According to ML-HSE06, Nb_Ti in dialuminium titanium pentaoxide (space group Cmcm) (remark: further charges may be stable) has a (+/0) charge transition level above the VBM of 3.88 eV.

According to ML-r2SCAN with HSE06 band edges, Zn_C in NaCuC2 (space group P4/mmm) (remark: further charges may be stable) has a (+/0) charge transition level above the VBM of 0.76 eV.

According to ML-r2SCAN+rVV10 with HSE06 band edges, Sn_Tl in TlAgMg2S4 (space group I-42m) (remark: further charges may be stable) has a (+/0) charge transition level above the VBM of 1.81 eV.

At the ML-r2SCAN with HSE06 band edges level, La on Mg's site in Mg2PdO4 (space group Pbam) (remark: further charges may be stable) shows a (+/0) charge transition level above the VBM of 2.04 eV.

According to ML-r2SCAN with HSE06 band edges, Bi on Sn's site in MgSnO3 (space group R3c) (remark: further charges may be stable) has a (+/0) charge transition level above the VBM of 2.56 eV.

At the ML-DD-RSH-CAM level, interstitial Rh in AlNbO4 (space group C2/m) (remark: further charges may be stable) shows a (+/0) charge transition level above the VBM of 4.87 eV.

At the ML-r2SCAN with HSE06 band edges level, P_Na in Na3PSe3S (space group R3c) (remark: further charges may be stable) shows a (+/0) charge transition level above the VBM of 0.87 eV.

According to ML-DD-RSH-CAM, V_N in Ga5C3N (space group P6_3/mmc) (remark: further charges may be stable) has a (+/0) charge transition level above the VBM of 1.82 eV.

At the ML-r2SCAN+rVV10 with HSE06 band edges level, Si on Al's site in InAlSb2 (space group R3m) (remark: further charges may be stable) shows a (+/0) charge transition level above the VBM of 1.04 eV.

According to ML-HSE06, Gd_Ca in Ca2SrO3 (space group Cmc2_1) (remark: further charges may be stable; 4f levels left out) has a (+/0) charge transition level above the VBM of 4.61 eV.

At the ML-DD-RSH-CAM level, Al_Zn in ordered Mg0.25Zn0.75Se (space group I-42m) (remark: further charges may be stable) shows a (+/0) charge transition level above the VBM of 3.32 eV.

According to ML-r2SCAN with HSE06 band edges, interstitial O in Zn3Sb2TeO11 (space group C2/m) (remark: further charges may be stable) has a (+/0) charge transition level above the VBM of 1.38 eV.

At the ML-HSE06 level, Y_Ba in Ba2Ge (space group Pnma) (remark: further charges may be stable) shows a (+/0) charge transition level above the VBM of 0.31 eV.

At the ML-HSE06 level, La_Ba in Ba3NF3 (space group P2_1/m) (remark: further charges may be stable) shows a (+/0) charge transition level above the VBM of 2.22 eV.

According to ML-r2SCAN+rVV10 with HSE06 band edges, In_Cd in ordered Cd0.5Zn0.5Se (space group I-42d) (remark: further charges may be stable) has a (+/0) charge transition level above the VBM of 1.89 eV.

At the ML-HSE06 level, Dy_Hg in HgCdSeS (space group R3m) (remark: further charges may be stable; 4f levels left out) shows a (+/0) charge transition level above the VBM of 0.65 eV.

At the ML-DD-RSH-CAM level, V_As in Ba5As2O2 (space group Ima2) (remark: further charges may be stable) shows a (+/0) charge transition level above the VBM of 1.85 eV.

According to ML-DD-RSH-CAM, O vacancy in BeFe2O4 (space group Imma) (remark: further charges may be stable) has a (+/0) charge transition level above the VBM of 3.10 eV.

According to ML-HSE06, V_O in SrNiTi2O6 (space group Pmc2_1) (remark: further charges may be stable) has a (+/0) charge transition level above the VBM of 3.56 eV.

According to ML-r2SCAN with HSE06 band edges, C_O in Hf5Mo8O22 (space group P6_3/m) (remark: further charges may be stable) has a (+/0) charge transition level above the VBM of 1.00 eV.

According to ML-HSE06, Zn on Sb's site in ZnSbP (space group P41212) (remark: further charges may be stable) has a (+/0) charge transition level above the VBM of 0.45 eV.

According to ML-HSE06, Te on O's site in ZnCO3 (space group R-3c) (remark: further charges may be stable) has a (+/0) charge transition level above the VBM of 1.77 eV.

At the ML-HSE06 level, I_Te in Li8N2Te (space group I4_1md) (remark: further charges may be stable) shows a (+/0) charge transition level above the VBM of 2.74 eV.

According to ML-r2SCAN with HSE06 band edges, Zn on Hg's site in HgBeS2 (space group Pna21) (remark: further charges may be stable) has a (+/0) charge transition level above the VBM of 0.01 eV.